compound; symmetry; system; method; result
orthorhombic ScGdO₃; -; -; ML-r²SCAN+rVV10, averaged at 300 K; average hole effective mass 2.17 m_e
Mg5HgS6; C2/c; at 300 K; ML-r²SCAN+rVV10; isotopically pure lattice thermal conductivity 2.60 W m⁻¹ K⁻¹